These calculated values have been blurred a little, so none is exact.

We report the approximate HSE06 relative energy for P-site substitution in the fourth InP atomic layer (main interface site = 0) for S substituting for As or P at the In0.5Ga0.5As/InP(001) interface (areal density 1.43 × 10¹⁴ cm⁻²) as 0.04 eV.
The approximate r2SCAN result for the E_rel (Ga site, GaAs interior, main interface site = 0) of B substituting for Ga or In at the In0.25Ga0.75As/GaAs(001) interface (areal density 1.56 × 10¹⁴ cm⁻²) is about 0.09 eV.
For a system consisting of the Ge/Si(110) heterojunction with N on an interfacial Ge or Si site (areal density 1.59 × 10¹⁴ cm⁻²) (remark: another sort of site lies lower), the approximate HSE06 E(Si site, 1st atomic layer of Si) − E(main interface site) is about -0.1 eV.
Applied to Mg substituting for Ga or In at the In0.25Ga0.75N/GaN(0001) interface (areal density 2.85 × 10¹⁴ cm⁻²), approximate HSE06 gives the E_rel (In site, In0.25Ga0.75N interior, main interface site = 0) as about -0.05 eV.
Turning to C in place of As or P at the interface of In0.5Al0.5As on InP(001) (1.43×10¹⁴ per cm²), the approximate HSE06 E_rel (P site, InP interior, main interface site = 0) amounts to about 0.2 eV.
In the case of Mg substituting for Ge or Si at the interface between Si0.5Ge0.5 and the Ge(001) substrate (areal density 1.55 × 10¹⁴ cm⁻²) (remark: the alloy is an ordered stand-in), the substitutional impurity energy in the bulk of the germanium, referenced to the principal interfacial site from approximate HSE06 is about -0.05 eV.
Here the interstitial energy in the germanium interior with respect to the main interface site for the Si0.5Ge0.5/Ge(001) interface containing Cl interstitials (areal density 1.55 × 10¹⁴ cm⁻²) (remark: the alloy is an ordered stand-in) is given by approximate HSE06 as 0.2 eV.
The approximate r2SCAN value of the energy at the As site in the seventh atomic layer of GaAs relative to the main interface site for O substituting for As or P at the In0.5Ga0.5P/GaAs(001) interface (areal density 1.56 × 10¹⁴ cm⁻²) is about 0.5 eV.
The approximate r2SCAN number for the energy of the interstitial configuration in the interior of the GaSb layer, measured from the primary interface site of an interstitial copper atom at the interface of InAs grown on (001)-oriented GaSb (areal density 1.33 × 10¹⁴ cm⁻²) is about 0.13 eV.
If you need the energy of the interstitial configuration at the interface, measured from the primary interface site for the GaAs/Ge(001) interface containing F interstitials (areal density 1.55 × 10¹⁴ cm⁻²), approximate HSE06 gives 0.0 eV.
